{"formula": "amorphous As19Ge9Se47S25", "xc": "an ML model of a learned potential", "density ρ [g cm⁻³]": 3.60}